Formula  Symmetry  Case  Theory  Remark  Ionization energy [eV]
(0001) Er2CF2 surface  P-3m1, no. 164  -  ML-r2SCAN+rVV10  4f levels left out  4.0
(2-10) ordered Mg0.75Hg0.25Te surface  P1, no. 1  -  ML-r2SCAN+rVV10  -  5.9
SrPa2O6  P-31m  (2-1-12) surface  ML-r2SCAN+rVV10  -  6.4
(101) RbBa2TcO4F surface  I4/mcm, no. 140  -  ML-r²SCAN  -  2.3
(111) C28H18N4O2 surface  P-1, no. 2  -  ML-r2SCAN+rVV10  -  5.5
(130) EuYCuSeS2 surface  Cmcm, no. 63  -  ML-r2SCAN+rVV10  -  3.0
(112) GeTeSe surface  I41/a, no. 88  -  ML-r2SCAN+rVV10  -  5.5
(110) NaBTe2 surface  I-42d, no. 122  -  ML-r²SCAN  -  4.8
Bi3SbS6  R3  (10-11) surface  ML-r2SCAN+rVV10  -  5.4
(10-2) Cu2FeGaS4 surface  P21, no. 4  -  ML-r²SCAN  -  5.6
(0001) Ba3Lu4O9 surface  R-3, no. 148  -  ML-r²SCAN  -  2.2
(105) YVS4 surface  I41/amd, no. 141  -  ML-r²SCAN  -  6.6
GeS2 (germanium disulphide)  P42/nmc, no. 137  (110) slab  ML-GGA-PBEsol  -  6.1
(131) ScLu3Te6 surface  C2/m, no. 12  -  ML-r²SCAN  -  5.2
(100) dinickel orthosilicate spinel surface  -  -  ML-r2SCAN+U+rVV10  -  7.0
Mg3TeO6 (magnesium orthotellurate)  R-3, no. 148  (10-10) slab  ML-r²SCAN  -  6.0
(010) Y4Ta2Ti2Al2O17 surface  Pna21, no. 33  -  ML-r²SCAN  -  3.4
(110) La3PTe3 surface  Pmn21, no. 31  -  ML-r²SCAN  -  5.0
(0001) KIF2 surface  R-3m, no. 166  -  ML-r²SCAN  -  5.3
(001) Na2SrP2O7 surface  P-1, no. 2  -  ML-r²SCAN  -  6.3
Ce6Sc2Zn3N12  R-3m  (0001) surface  ML-r²SCAN  -  4.7
(0001) K2BaCr2O8 surface  R-3m, no. 166  -  ML-r²SCAN  -  5.3
(100) K2InLaS4 surface  I-42m, no. 121  -  ML-r²SCAN  -  6.0
(110) CaMnGe2O6 surface  C2/c, no. 15  -  ML-r2SCAN+rVV10  -  5.4
(12-1) ordered SrSn0.4Ge0.6Te1.2Se0.8 surface  Pm, no. 6  -  ML-r2SCAN+rVV10  -  4.5
Sc3Al4As3Se3S3  P21/c  (010) surface  ML-r2SCAN+rVV10  -  5.8
(10-11) Li2CaMgBi2Mo2O12 surface  R-3, no. 148  -  ML-r²SCAN  -  5.9
TlBi4In7S18  Pm  (023) surface  ML-r2SCAN+rVV10  -  6.0
(10-10) SrY12S19 surface  P63/mmc, no. 194  -  ML-r²SCAN  -  5.4
YBeTaO5  C2/c  (110) surface  ML-r²SCAN  -  6.9
(110) BaAl2HfO6 surface  C2/c, no. 15  -  ML-r2SCAN+rVV10  -  6.1
CdPO3  Cmcm  (111) surface  ML-r²SCAN  -  6.4